Predictions of a model fitted to DFT for known or invented materials (not calculations)

ML-HSE06 + SOC run on ZnxCd1−xSe (x = 0.5625)/AlP heterojunction, strained to GaAs (001) (remark: this method failed a lab check) finished: VBO (first layer − the second layer) = 0.0 eV
ML-DFT-PBEsol run on AlGa3Ag2 (#140) finished: modulus of elasticity in shear = 20 GPa